All values below are estimates from a machine-learned model of what the named method would give, not calculations or measurements. Some random noise has been added.

Surrogate r2SCAN relaxed separation work (lower of the values for leaving the impurity on the film or on the substrate) for Ru(0001) on B-ended aluminium diboride-type NbB2(0001) with Mn at 10.3 atoms per nm² trapped beneath the film (remark: not checked against measurements): about 4.18 J/m².
With surrogate HSE06, the binding energy (cost of moving the two defects far apart, all species neutral) for a single Au interstitial directly beside As at a site normally held by Hf in HfO2 (P21/c) is about 4.4 eV.
The table lists the surrogate r2SCAN interfacial work of separation (both surfaces relaxed, impurity retained by the one that binds it more strongly) for the Ti(0001)/LaScO3(010) (orthorhombic perovskite structure) boundary decorated with N at 4.1 atoms per nm² (remark: not checked against measurements) as 2.4 J/m².
Entry for a layer of Ag(001) on a substrate of MoO2(100) (tugarinovite structure) with 0.85 ML of Cr sandwiched between them (remark: this method has passed no lab check, and failed one on pairs that react): surrogate r2SCAN+rVV10 interfacial work of separation = 2.22 J/m2.
